Estimated by a model fitted to DFT

1. Imm2 SrSi₆N₈(010) on R-3c TeO₃(01-12): estimated r2SCAN+rVV10 work of separation per unit area 3.9 J/m²
2. Pmc2₁ ScAlN₂(010) [wurtzite (10-10)] on I-42d SiO₂(001): estimated r2SCAN+rVV10 work of separation per unit area 3 J/m²
3. P6/mmm MgB₂(0001) on C2/m Ni₃Sn₄(20-1): estimated r2SCAN+rVV10 work of separation per unit area 3 J/m²
4. Fd-3m LiZn(110) on P6₃/mmc Zr(10-10): estimated r2SCAN+rVV10 work of separation per unit area 2.4 J/m²